Machine-learning estimates for materials that may not exist:

With ML-r2SCAN, we obtain for triclinic K₂VMo₇S₁₆ [P1] (remark: without LO-TO splitting) a highest zone-center phonon frequency of 438 cm-1.

With ML-r2SCAN with HSE06 band edges, we obtain for GaN(0001̄) covered by Mo₃S₄ (remark: this method failed a lab check) an electron barrier of 1.7 eV.

With ML-r2SCAN, we obtain for CoZr/a-HfO₂ (remark: a learned potential made the glass; this method failed a lab check) an effective work function of 3.5 eV.

Calculations on a Ca(111) coating on TiN(001) with ML-r2SCAN+rVV10 (remark: this method failed a lab check) yield a work of separation of 1.3 J/m².

Calculations on Br substituting for Se (BrSe) in hexagonal magnesium selenide [P6₃mc] with ML-HSE06 (remark: further charges may be stable) yield a transition level above valence band (+1/0) of 3.6 eV.

Calculations on Ga₀.₇₇Si₀.₂₃O₁.₆₁ glass with ML-r2SCAN+rVV10 (remark: a learned potential made the glass) yield a density of 4.4 g/cm³.

With ML-r2SCAN+rVV10, we obtain for the CuI bilayer (remark: this method failed a lab check) a work of separation of 0.26 J/m².

Calculations on Fm-3m KBr(100) on P43212 ZnP2(001) with ML-r2SCAN+rVV10 with HSE06 band edges yield a valence offset (film less substrate) of -2.5 eV.